Surrogate-model predictions

## cadmium telluride, V_Cd-mediated Sr_Cd diffusion, charge state -2
ML-predicted HSE results
migration barrier: 1.48 eV

## h-boron nitride [P6₃/mmc], (Hᵢ–Cl_N) defect complex
estimated HSE results
binding energy of the complex for neutral pair from neutral constituents (> 0 is attractive): 3.83 eV

## wurtzite beryllium oxide [P6₃mc], (Li_Be–Fe_Be) defect complex
ML-estimated HSE results
binding energy of the complex for Fe_Be[−] + Li_Be[−] -> (Fe_Be-Li_Be)[2−] (> 0 is attractive): -0.44 eV

## α-SnO [P4/nmm], C on O's site next to F on O's site
ML-estimated HSE results
remark: shallow levels aren't counted
(5+/+) thermodynamic transition level above the valence band edge: 0.02 eV

## CuAu-I ordered InGaAs₂ [P-4m2], (Zr_In–Na_Ga) defect complex, ordered alloy structure
ML-HSE results
binding energy of the complex for Na_Ga[2−] + Zr_In[+] -> (Na_Ga-Zr_In)[−] (> 0 is attractive): 0.58 eV

## HfSiO4 [I41/amd], Sr on Hf's site next to a vacancy of Hf
surrogate HSE results
binding energy of the complex for Sr_Hf[0] + V_Hf[0] -> (Sr_Hf-V_Hf)[0] (> 0 is attractive): 1.96 eV

## gallium antimonide, V_Ga-mediated Zr_Ga diffusion, charge state -2
ML-estimated r²SCAN results
migration barrier: 1.81 eV

## α-quartz SiO2 [P3221], C on Si's site next to Re on Si's site
estimated HSE results
remark: shallow levels aren't counted
(+/0) thermodynamic transition level above the valence band edge: 4.2 eV